Machine-learning estimates (not simulated directly).

Si15H14Br2N2O3 in P-1 by ML-r2SCAN+rVV10 shifted to the HSE06 gap → Abbe number 11.7
BaMoO6Pd in P312 by ML-r2SCAN+U → formation enthalpy with spin-orbit coupling -1.90 eV/atom